Estimated by a model fitted to DFT

At the ML-predicted r2SCAN+rVV10 level, CuZn(110)/HfSi₂(111) (remark: this method has passed no lab check, and failed one on pairs that react) shows a work of separation of 2.6 J/m2.